# Learned estimates of DFT results for materials that may not exist (not simulated directly)

Calculations on Si on the As site in strontium arsenide Sr₃As₄ (space group Fdd2) with ML-DD-RSH-CAM (remark: further charges may be stable) yield a (0/+) charge transition level above the VBM of 0.29 eV.
Calculations on Hf₃MgAs₂Se₁₁ (space group Cc) with ML-r²SCAN+rVV10 yield a me* of 0.87 m0.
With ML-r²SCAN+rVV10 with HSE06 band edges, we obtain for the X₁-La₂SiO₅(100)/rhombohedral SrCN₂(01-12) heterojunction a valence-band offset (film minus the substrate) of -1.35 eV.
Calculations on the (001) surface of NdCu2Si2 (space group I4/mmm) with ML-r2SCAN yield an E_vac − EF of 2.68 eV.
Calculations on Pd₂Sb₃Se(01-13) (space group P-3m1) with ML-r²SCAN+rVV10 yield a surface energy per unit area of 0.67 J/m2.
Calculations on R-3 ZnGeO3(0001) on R-3m Ba3V2O8(0001) with ML-r²SCAN+rVV10 (remark: this method failed a lab check) yield a work per unit area to separate the interface into two free surfaces of 1.07 J/m2.
With ML-r2SCAN, we obtain for the (10-3) surface of Hf2Te7 (space group P21/m) a surface energy per unit area of 0.12 J/m2.
Calculations on the sodium ruthenium hydride Na₂RuH₄ (space group I4/mmm) (at 300 kelvin) with ML-r2SCAN yield a κL (isotopically pure) of 7.5 W m⁻¹ K⁻¹.
Calculations on Y on the Mg site in ordered MgSn₀.₅Si₀.₅N₂ (space group Pc) (under the most favorable growth conditions for the defect) with ML-r²SCAN with HSE06 band edges (remark: further charges may be stable) yield a midgap formation energy of 0.87 eV.
Calculations on the (001) surface of MnNi4Cu (space group P21/m) with ML-r2SCAN yield an E_vac − EF of 4.64 eV.
Calculations on cubic LiCl(100) on a cubic Mg₂Ge(111) substrate with ML-r²SCAN+rVV10 (remark: this method failed a lab check) yield a work per unit area to separate the interface into two free surfaces of 0.36 J/m2.
Calculations on La(OH)₃(11-20) (space group P6₃/m) (from the bulk band edges) with ML-HSE06 yield an ionization potential (IP) of 6.44 eV.